BiNbS4 (Pmn21) | ML-r²SCAN+rVV10 | electron density of states mass 2.23 m_e
O3SiZn (R-3c) | ML-r2SCAN meta-GGA | electron density of states mass 0.36 m_e
Na4Nd3ScSe8 (R-3m) | ML-r2SCAN meta-GGA | electron density of states mass 1.13 m_e
Zn2MnGeO6 (R3) | ML-r²SCAN+U | electron density of states mass 2.61 m_e